- GaAs0.625P0.375/In0.1875Al0.3125Ga0.5As0.8125Sb0.1875 on GaAs(110): ML-HSE06 + spin-orbit coupling (remark: this method failed a lab check) conduction-band offset (second layer minus the first layer) 0.00 eV
- junction between Si0.625Ge0.375 and Si0.5Ge0.5 on a (001) GaAs substrate: ML-HSE06 + spin-orbit coupling (remark: this method failed a lab check) conduction-band offset (second layer minus the first layer) 0.13 eV
- junction between CdSe and Hg0.1875Zn0.125Cd0.6875Se on a (001) GaAs substrate: ML-HSE06 + spin-orbit coupling (remark: this method failed a lab check) conduction-band offset (second layer minus the first layer) -0.17 eV
- MgS0.8125Te0.1875/Cd0.1875Mg0.8125S0.5625Se0.4375 on GaSb(001): ML-HSE06 + spin-orbit coupling (remark: this method failed a lab check) conduction-band offset (second layer minus the first layer) -0.39 eV
- In0.625Ga0.375As/Al0.5Ga0.5As0.125Sb0.875 on InP(001): ML-HSE06 + spin-orbit coupling (remark: this method failed a lab check) conduction-band offset (second layer minus the first layer) 1.01 eV
- junction between Si0.125Ge0.875 and Ge on a (001) GaAs0.5625P0.4375 substrate: ML-HSE06 + spin-orbit coupling (remark: this method failed a lab check) conduction-band offset (second layer minus the first layer) -0.01 eV
- junction between Ge0.875Sn0.125 and In0.0625Ga0.9375P on a (001) Si0.03125Ge0.96875 substrate: ML-HSE06 + spin-orbit coupling (remark: this method failed a lab check) conduction-band offset (second layer minus the first layer) 0.07 eV
- In0.0625Al0.125Ga0.8125N/ZnO on Al0.1875Ga0.8125N(10−10): ML-HSE06 + spin-orbit coupling (remark: this method failed a lab check) conduction-band offset (second layer minus the first layer) -0.34 eV
- junction between Si0.3125Ge0.6875 and Si0.09375Ge0.90625 on a (110) Si substrate: ML-HSE06 + spin-orbit coupling (remark: this method failed a lab check) conduction-band offset (second layer minus the first layer) 0.02 eV
- junction between Zn0.0625Cd0.9375Se and Hg0.25Mg0.75Se on a (001) Hg0.25Mg0.75Se substrate: ML-HSE06 + spin-orbit coupling (remark: this method failed a lab check) conduction-band offset (second layer minus the first layer) 0.41 eV
- junction between In0.5Al0.4375Ga0.0625As and In0.125Al0.875P0.5625Sb0.4375 on a (001) InP substrate: ML-HSE06 + spin-orbit coupling (remark: this method failed a lab check) conduction-band offset (second layer minus the first layer) 0.23 eV
- junction between InAs and Al0.6875Ga0.3125P on a (001) GaSb substrate: ML-HSE06 + spin-orbit coupling (remark: this method failed a lab check) conduction-band offset (second layer minus the first layer) 0.49 eV
- junction between Cd0.75Mg0.25Te and In0.8125Ga0.1875As on a (001) Hg0.6875Zn0.3125Se substrate: ML-HSE06 + spin-orbit coupling (remark: this method failed a lab check) conduction-band offset (second layer minus the first layer) -1.14 eV
- junction between AlSb and Al0.25Ga0.75Sb on a (110) InAs substrate: ML-HSE06 + spin-orbit coupling (remark: this method failed a lab check) conduction-band offset (second layer minus the first layer) -0.16 eV
- junction between In0.1875Ga0.8125Sb and In0.4375Ga0.5625As0.3125Sb0.6875 on a (001) InAs substrate: ML-HSE06 + spin-orbit coupling (remark: this method failed a lab check) conduction-band offset (second layer minus the first layer) -0.32 eV
- junction between In0.3125Al0.5Ga0.1875As and In0.375Al0.5625Ga0.0625P on a (001) GaAs substrate: ML-HSE06 + spin-orbit coupling (remark: this method failed a lab check) conduction-band offset (second layer minus the first layer) -0.13 eV